These calculated values have been blurred a little, so none is exact.

The table lists the approximate HSE06 E$_b$ for neutral defects (energy cost of separating the pair) for a pair made of an oxygen atom occupying a nitrogen lattice site and a cadmium atom occupying a gallium lattice site in hexagonal gallium(III) nitride as about 3.61 eV.
The E$_b$ for neutral defects (energy cost of separating the pair) obtained with approximate HSE06 for P on Se's site next to a vacancy of Se in 2H-WSe2 (P63/mmc) is about 0.3 eV.
The table lists the approximate HSE06 E$_b$ for neutral defects (energy cost of separating the pair) for a pair made of a manganese atom occupying a gallium lattice site and an aluminum atom occupying a gallium lattice site in α-gallium(III) nitride as -0.01 eV.
For reference, the approximate HSE06 E$_b$ for neutral defects (energy cost of separating the pair) for a pair made of an yttrium atom occupying a germanium lattice site and a fluorine atom occupying an oxygen lattice site in alpha-quartz germanium oxide (remark: Y_Ge can rearrange into a lower defect) is about 4.5 eV.
[approximate HSE06] The E$_b$ for neutral defects (energy cost of separating the pair) for a pair made of a tungsten atom occupying a molybdenum lattice site and a selenium atom occupying a sulfur lattice site in molybdenite (molybdenum(IV) sulfide) (P6$_3$/mmc) is about 0.0 eV.
The approximate HSE06 functional places the E$_b$ for neutral defects (energy cost of separating the pair) for C on O's site next to Si on Hf's site in HfZrO4 (Pc, an ordered alloy) at 1.7 eV.
[approximate HSE06] The E$_b$ for neutral defects (energy cost of separating the pair) for a pair made of a vacancy on the zinc sublattice and a fluorine atom occupying an oxygen lattice site in zincite (zinc(II) oxide) is about 2.9 eV.
